CuPd(110)/Ti-terminated Ti₃AlC₂(0001) (312 MAX type) was studied in ML-r2SCAN+rVV10 (remark: this method failed a lab check), where its work of interfacial separation per unit area equals 4.85 J/m2.
A Li_Zn center in MgZnSe₂ (space group P-4m2, #115) was studied in ML-r2SCAN+rVV10 with HSE06 band edges (remark: further charges may be stable), where its (0/1−) defect level above the top of the valence band equals 0.56 eV.